Calculated results with some random noise added

SiC (space group P63mc), Mo migration by the interstitial mechanism, 4H, charge 0
functional: approximate r²SCAN
remark: The lowest form's or the saddle's largest moves, in the smaller cell and then in HSE06, add up to over 0.8 Å, so HSE06's value is less sure; If the spin changes on the way, to 2 unpaired electrons, the barrier in r2SCAN could be as low as 3.34 eV
migration energy barrier E_m parallel to the (0 0 1) plane: 3.39 eV

AlN, Mg on the Al site next to Mg on the Al site
functional: approximate HSE
pairing energy for Mg_Al^{×} + Mg_Al^{×} + h⁺ -> (Mg_Al-Mg_Al)^{•} (isolated defects minus complex): 0.23 eV

bixbyite Y2O3, Ge on the Y site next to Ca on the Y site
functional: approximate HSE
pairing energy for Ca_Y′ + Ge_Y′ -> (Ca_Y-Ge_Y)′′ (isolated defects minus complex): -0.35 eV

GaN, C on the Ga site next to B on the Ga site
functional: approximate HSE
pairing energy for E_F at the CBM (isolated defects minus complex): 0.54 eV

AlAs, As vacancy defect next to O on the As site
functional: approximate HSE
remark: the host may rearrange around O_As–v_As(-1); O_As–v_As(-2) can rearrange into a lower defect; O_As–v_As can rearrange into a lower defect; at or just beyond a band edge in HSE06
(−/2−) thermodynamic transition level below the conduction band edge: -0.22 eV

Si, substitutional Sb next to substitutional Pt
functional: approximate HSE
pairing energy for Pt_Si′ + Sb_Si^{•} + e⁻ -> (Pt_Si-Sb_Si)′ (isolated defects minus complex): 0.53 eV

β-Si3N4, interstitial B diffusion, q = -1
functional: approximate r²SCAN
migration barrier height along [0 0 1]: 0.65 eV

MgO, interstitial Ni diffusion, q = +2, unpaired electrons: 2
functional: approximate r²SCAN
migration barrier in all three dimensions: 0.7 eV

C (space group Fd-3m), Br migration by the interstitial mechanism, diamond-cubic, charge -1
functional: approximate r²SCAN
remark: r2SCAN's barrier changed by +0.36 eV from the smaller supercell to the larger, so it may not be converged in the cell's size
migration barrier in all three dimensions: 5.88 eV

theta-Al2O3, N on the O site next to F on the O site
functional: approximate HSE
pairing energy for F_O^{•} + N_O^{•} -> (F_O-N_O)^{••} (isolated defects minus complex): -0.65 eV

ordered Hf0.5Zr0.5O2 (space group Pc), Sr on the Hf site next to La on the Hf site, an ordered alloy
functional: approximate HSE
remark: the host may rearrange around La_Hf–Sr_Hf(-1)
(−/3−) thermodynamic transition level above the valence band edge: 0.98 eV

HfO2 (space group Pca21), Sc on Hf's site next to interstitial H
functional: approximate HSE
pairing energy for Sc_Hf^{×} + H_i^{•} -> (Sc_Hf-H_i)^{•} (isolated defects minus complex): 0.15 eV

monoclinic ZrO2 (space group P21/c), Ga on Zr's site next to Ge on Zr's site
functional: approximate HSE
pairing energy for Ga_Zr′ + Ge_Zr^{×} -> (Ga_Zr-Ge_Zr)′ (isolated defects minus complex): 0.55 eV

garnet Y3Al5O12, interstitial Ti diffusion, q = +4
functional: approximate HSE
remark: In r2SCAN a form with the displaced host atom further from the guest, or the host further rearranged, lies up to 0.2 eV below the lowest compact form
migration barrier in all three dimensions: 1.26 eV

low quartz (SiO2), Zr on the Si site next to Ga on the Si site
functional: approximate HSE
pairing energy for Ga_Si^{×} + Zr_Si^{×} -> (Ga_Si-Zr_Si)^{×} (isolated defects minus complex): 0.2 eV

molybdenite (MoS2) (space group P6_3/mmc), Mo vacancy defect next to Ta on the Mo site
functional: approximate HSE
pairing energy for Ta_Mo′ + Vac_Mo^{×} + h⁺ -> (Ta_Mo-Vac_Mo)^{×} (isolated defects minus complex): 0.29 eV